compound	theory	remark	result
amorphous S46Ti41La13 oxynitride with 22% N	ML-DFT (r2SCAN)	a learned potential made the glass	estimated gap with tail states 2.1 eV
melt-quenched amorphous Ta0.83La0.17O2.33	ML-DFT (r2SCAN)	a learned potential made the glass	estimated gap with tail states 3.7 eV
melt-quenched amorphous Si0.6Ti0.4O2	ML-DFT (r2SCAN)	a learned potential made the glass	estimated gap with tail states 3.3 eV
amorphous Ti oxynitride with 12% N	ML-DFT (r2SCAN)	a learned potential made the glass	estimated gap with tail states 2.3 eV
amorphous Al54Si42La4 oxide	ML-DFT (r2SCAN)	a learned potential made the glass	estimated gap with tail states 4.3 eV
melt-quenched amorphous Ge41S11Sb19Se29	ML-hybrid DFT (HSE06)	a learned potential made the glass	estimated gap without tail states 1.5 eV
melt-quenched amorphous Al14Ge40Se46	ML-r2SCAN+D3	a learned potential made the glass	estimated gap without tail states 1.6 eV
melt-quenched amorphous SiAlOxNy (Si:Al = 52:48, O:N = 61:39)	ML-DFT (r2SCAN)	a learned potential made the glass	estimated gap with tail states 3.4 eV